Task: estimate the ML model of the study of a defect (r²SCAN, against HSE06's band edges) result for vanadium substituting for germanium in MgGeAs₂ in I4̄2d, #122 (remark: further charges may be stable).
Answer: E_form (mid-gap Fermi level, growth conditions favoring the defect) 1.48 eV

Task: estimate the ML-r²SCAN with HSE06 band edges result for antisite cadmium on the zinc sublattice in CdZn₂Se₃ in Cc, #9 (growth conditions giving the lowest defect formation energy) (remark: further charges may be stable).
Answer: midgap formation energy 0.06 eV

Task: estimate the ML-r²SCAN with HSE06 band edges result for ruthenium substituting for tantalum in Sr₂InTaO₆ in C2/m, #12 (growth conditions giving the lowest defect formation energy) (remark: further charges may be stable).
Answer: midgap formation energy 0.20 eV

Q: What does ML-r²SCAN with HSE06 band edges give for interstitial H in LaGaO3 in R-3c (in the growth that favours it most) (remark: further charges may be stable)?
A: The midgap formation energy is 1.53 eV.

Task: estimate the ML-r²SCAN+rVV10 with HSE06 band edges result for fluorine substituting for sulfur in ordered Mg₀.₄Cd₀.₆Te₀.₂S₀.₈ in I4̄m2, #119 (growth conditions giving the lowest defect formation energy) (remark: further charges may be stable).
Answer: midgap formation energy 1.43 eV

Task: estimate the ML-r²SCAN with HSE06 band edges result for nitrogen substituting for oxygen in BiScO₃ in C2/c, #15 (growth conditions giving the lowest defect formation energy) (remark: further charges may be stable).
Answer: midgap formation energy 3.35 eV

Task: estimate the ML model of the study of a defect (r²SCAN+rVV10, against HSE06's band edges) result for an interstitial hydrogen atom in TiS₂ in R3̄m, #166 (remark: further charges may be stable).
Answer: E_form (mid-gap Fermi level, growth conditions favoring the defect) 0.76 eV

Task: estimate the ML model of the study of a defect (r²SCAN, against HSE06's band edges) result for magnesium substituting for copper in Cu₃PSe₂S₂ in Pmn2₁, #31 (remark: further charges may be stable).
Answer: E_form (mid-gap Fermi level, growth conditions favoring the defect) 1.20 eV